Estimated by a model fitted to DFT

surrogate r²SCAN+rVV10 predicts that hexagonal NbN(10-12) deposited on bcc W(111) has a work of separation of 4.8 J m⁻².
surrogate r²SCAN+rVV10 gives Pnma IrSi(011) on P-3m1 Nd2O2S(0001) (remark: this method failed a lab check: work of separation) a work of separation of 1.6 J m⁻².
surrogate r²SCAN+rVV10 gives TaS2(0001) deposited on LaLuO3(001) (remark: this method failed a lab check: work of separation) a work of separation of 0.8 J m⁻².
surrogate r²SCAN+rVV10 predicts that NdMg2(110) deposited on LiZn(110) has a work of separation of 1.8 J m⁻².
surrogate r²SCAN+rVV10 predicts that Ti2AlN(0001) deposited on Pt3Si(10-1) has a work of separation of 5 J m⁻².
surrogate r²SCAN+rVV10 gives Pm-3m YPt3(110) on Fm-3m Pd(110) a work of separation of 3.7 J m⁻².
surrogate r²SCAN+rVV10 predicts that Ce(001) on Al2O3(100) (β-gallia structure) (remark: this method failed a lab check: a work of adhesion's change between two substrates) has a work of separation of 0.9 J m⁻².
surrogate r²SCAN+rVV10 predicts that Ga(010) on NaCl(110) (rock salt structure) (remark: this method failed a lab check: a work of adhesion's change between two substrates) has a work of separation of 0.3 J m⁻².
surrogate r²SCAN+rVV10 gives Ir(111) deposited on LiZnN(100) (remark: this method failed a lab check: work of separation) a work of separation of 2.2 J m⁻².
surrogate r²SCAN+rVV10 gives WSi2(001) deposited on TiSi2(111) (Fddd) a work of separation of 2.8 J m⁻².
surrogate r²SCAN+rVV10 gives I4/mmm Ca4Sb2O(001) on R-3m CuCrO2(1-102) a work of separation of 0.9 J m⁻².
surrogate r²SCAN+rVV10 gives Cu3Au(111) bonded to rock salt-structured LiF(001) (remark: this method failed a lab check: a work of adhesion's change between two substrates) a work of separation of 0.4 J m⁻².
surrogate r²SCAN+rVV10 gives R-3m PtTe(0001) on Pnma SrCaGe(100) (remark: this method failed a lab check: work of separation) a work of separation of 1 J m⁻².
surrogate r²SCAN+rVV10 predicts that KPrS2(10-14) deposited on HfS3(001) has a work of separation of 0.3 J m⁻².
surrogate r²SCAN+rVV10 gives RuB2(100) deposited on BaAg2(011) a work of separation of 1.9 J m⁻².
surrogate r²SCAN+rVV10 gives Zr3Al3C5(0001) deposited on YH2(111) a work of separation of 1.7 J m⁻².
surrogate r²SCAN+rVV10 gives Nb4N5(100) deposited on Se(10-10) (remark: this method failed a lab check: work of separation) a work of separation of 1.7 J m⁻².
surrogate r²SCAN+rVV10 predicts that I4/mmm Sr4As2O(001) on I4/mmm Ba3In2O6(001) has a work of separation of 0.9 J m⁻².
surrogate r²SCAN+rVV10 predicts that I4/mmm ZrAl3(001) on Pm-3m YAg(110) has a work of separation of 2.5 J m⁻².
surrogate r²SCAN+rVV10 gives P63/mmc PtSb(10-11) on I4/mmm Ba2ZrO4(001) (remark: this method failed a lab check: work of separation) a work of separation of 0.9 J m⁻².
surrogate r²SCAN+rVV10 predicts that RuO2(100) deposited on CaMg2N2(10-11) (remark: this method failed a lab check: work of separation) has a work of separation of 1.2 J m⁻².
surrogate r²SCAN+rVV10 predicts that PtGeSe(010) deposited on As2O5(100) has a work of separation of 0.9 J m⁻².
surrogate r²SCAN+rVV10 gives MnAl(001) deposited on fcc Co(111) a work of separation of 4.5 J m⁻².
surrogate r²SCAN+rVV10 gives MoSe2(0001) deposited on TlAgTe(101) a work of separation of 0.3 J m⁻².